Estimates, from a fitted model

For each compound: ML-estimated out-of-plane lattice constant [Angstrom]; ML-estimated formation enthalpy [eV/at.]; ML-estimated thermal conductivity [W/m·K]; ML-estimated mean atomic volume [Å³]; ML-estimated shear modulus [GPa]
Ni₁₀Re₂Y [No. 139]: 7.7 -0.14 14.7 12.61 84
LaO₀.₅₁F₀.₄₉BiSe₂ [No. 129]: 14.8 -1.90 1.11 24.5 26.9
BiOCl₀.₅₁Br₀.₄₉ [No. 129]: 8.0 -1.30 0.94 19.64 26.2
CuSc₀.₄K₀.₆S₂ [No. 122]: 10.9 -1.04 1.41 20.9 18.7
CaFeF₆ [No. 166]: 10.5 -2.96 2.06 12.25 22.4
CaB₂Si₃ [No. 191]: 6.6 -0.28 23.3 14.60 77
Ba5Ta2Cl2O8.55B0.45 [P63/mmc]: 12.0 -3.17 1.64 19.20 28.8
RhH3O12N6 [R-3m]: 10.3 -0.34 1.74 11.25 10.0
NdCr2Sn2 [I4/mmm]: 11.2 -0.35 3.59 21.7 30.9
Sr₃Nb₆Se₄O₂₆ [No. 189]: 10.3 -2.38 1.43 14.63 38.1
Eu3Si4Cu8 [P63mc]: 8.6 -0.42 18.9 16.81 43.2
Eu(AgP)₂ [No. 139]: 10.4 -0.60 5.1 20.0 33.4
Mo₅P₀.₉₆As₀.₀₄B₂ [No. 140]: 10.6 -0.43 23.7 12.29 133
Zn2CdSnTe4 [I-42m]: 12.4 -0.42 1.25 31.2 15.4
YB₂Pd₃ [No. 191]: 4.59 -0.60 25.1 13.45 71
Yb2PdO4 [I4cm]: 8.3 -2.74 3.91 12.66 55
RbSmSi₄ [No. 125]: 10.7 -0.35 14.7 23.6 31.3
ZrCuSnP [No. 129]: 10.7 -0.73 21.3 17.62 64
Ca₃Pr₂TeO₉ [No. 87]: 9.0 -3.03 1.91 14.00 63
Ge₄P₃ [No. 166]: 28.0 -0.09 11.5 19.57 46.5
Nd₃InCoS₇ [No. 173]: 6.3 -1.72 1.09 22.2 28.2
Ag1.77Li1.23YCl6 [R-3]: 18.3 -1.78 0.487 23.5 8.6
Sr₄Br₆O₁₉ [No. 143]: 6.3 -0.96 1.44 16.34 16.8
Ni₀.₅₈Al₀.₁₂Ge₀.₀₇₅Sn₀.₂₂₅ [No. 194]: 10.5 -0.38 17.6 13.86 60